Machine-learning estimates, not calculations

Q: What does ML-predicted HSE06 give for the F_O-Zr_Al pair in theta-Al2O3 in C2/m?
A: The binding energy of the neutral pair is 1.72 eV.

Task: estimate the estimated HSE06 result for substitutional Ga on the Si site paired with the P-on-O substitution at nearest-neighbour distance in sinoite (Si2N2O).
Answer: binding energy (positive if they attract) (between neutral defects) 1.58 eV